AlGaAs (62.5% Al)/AlGaAs (50% Al) heterostructure on InP(110) by ML-HSE06+SOC -> estimated band gap of the first layer 1.44 eV
InAlSb (81.25% In)/HgCdTe (50% Hg) heterostructure on InSb(001) by ML-HSE06+SOC -> estimated band gap of the first layer 0.285 eV
Ge/Al0.9375Ga0.0625As on GaAs(001) by ML-HSE06+SOC -> estimated band gap of the first layer 0.74 eV
Hg0.375Zn0.625S0.625Se0.375/Al0.6875Ga0.3125As0.5625P0.4375 on GaAs(001) by ML-HSE06+SOC -> estimated band gap of the first layer 1.55 eV
Cd0.4375Mg0.5625S0.5Se0.5/Hg0.6875Mg0.3125S0.6875Se0.3125 heterostructure on GaSb(110) by ML-HSE06+SOC -> estimated band gap of the first layer 2.30 eV
InGaSb (43.75% In)/InAlSb (6.25% In) heterostructure on InAs(001) by ML-HSE06+SOC -> estimated band gap of the first layer 0.329 eV
GaSb/Hg0.1875Mg0.8125S0.75Te0.25 heterostructure on GaSb(001) by ML-HSE06+SOC -> estimated band gap of the first layer 0.60 eV
Si/GaAs heterostructure on Ge0.9Sn0.1(001) by ML-HSE06+SOC -> estimated band gap of the first layer 0.349 eV
In0.8125Ga0.1875As0.0625P0.9375/InGaAs (62.5% In) heterostructure on In0.4375Al0.5625As0.5P0.5(001) by ML-HSE06+SOC -> estimated band gap of the first layer 1.47 eV
AlGaAs (37.5% Al)/CdSTe (18.75% Te) heterostructure on AlP(001) by ML-HSE06+SOC -> estimated band gap of the first layer 1.73 eV
InGaP (43.75% In)/In0.75Al0.25As0.5P0.5 heterostructure on InP(001) by ML-HSE06+SOC -> estimated band gap of the first layer 1.31 eV
In0.125Ga0.875As0.625Sb0.375/In0.4375Al0.375Ga0.1875As heterostructure on InP(001) by ML-HSE06+SOC -> estimated band gap of the first layer 0.58 eV
GaAs/GaP heterostructure on GaP(001) by ML-HSE06+SOC -> estimated band gap of the first layer 1.40 eV
Al0.8125Ga0.1875P/GaP on Al0.5625Ga0.4375P(001) by ML-HSE06+SOC -> estimated band gap of the first layer 2.24 eV
InAs0.8125P0.1875/AlAs0.0625Sb0.9375 on InP(001) by ML-HSE06+SOC -> estimated band gap of the first layer 0.503 eV
InAlAs (93.75% In)/Zn0.4375Cd0.5625S0.6875Te0.3125 heterostructure on InP(001) by ML-HSE06+SOC -> estimated band gap of the first layer 0.467 eV